Note: every value here is a machine-learned estimate of the named method's result; none was calculated or measured. Some random noise has been added.

As for TaPt2 (relaxed from COD 1523693) on silicon(001) with one Zr atom in an interstitial position at the interface (remark: an idealized interface), the bulk-to-interface segregation energy with ML-DFT (r2SCAN) comes out at about -2.7 eV.
If you need the interfacial segregation energy (energy at the preferred interface site, taking the semiconductor interior as zero) for Ge on the Si sublattice at the junction of divanadium hydride and silicon(001) (remark: an idealized interface), ML-DFT (r2SCAN) gives 0.2 eV.
At the ML-DFT (r2SCAN) level, the segregation energy (minimum dopant energy over interface sites minus its energy within the semiconductor) for the Se_Si substitutional defect located at the silicon(110)/lanthanum monogermanide boundary (remark: an idealized interface) is -2.7 eV.
Property: interface segregation energy; system: In substituting for Si sitting between the Rh3Se8 (relaxed from COD 9008145) film and the silicon(001) surface (remark: an idealized interface); ML-DFT (r2SCAN) value: -1.7 eV.
If you need the minimum segregation energy (interface minus semiconductor interior, at the most favourable site) for Ga on the Ge sublattice located at the germanium(111)/ZrMo2 boundary (remark: an idealized interface), ML-DFT (r2SCAN) gives -0.83 eV.
Next is interstitial Pt at the boundary between silicon(111) and a film of La4Rh3 (remark: an idealized interface), where ML-DFT (r2SCAN) puts the energy of segregation (dopant at the optimal interface site minus dopant in the semiconductor) at about -2.4 eV.
The short answer is that the ML-DFT (r2SCAN) energy of segregation (dopant at the optimal interface site minus dopant in the semiconductor) for interstitial Cl at the interface of niobium disilicide on SiGe(110) (remark: an idealized interface) is -3.29 eV.
The ML-DFT (r2SCAN) dopant segregation energy (positive if the dopant prefers the semiconductor interior to every interface site) for the lanthanum/silicon(111) heterointerface hosting Na at an interstitial site (remark: an idealized interface) is -0.34 eV.
The ML-DFT (r2SCAN) value of the interfacial segregation energy (energy at the preferred interface site, taking the semiconductor interior as zero) for one N atom in an interstitial position at the buried interface of ScPt3-covered silicon(001) (remark: an idealized interface) is -1.6 eV.
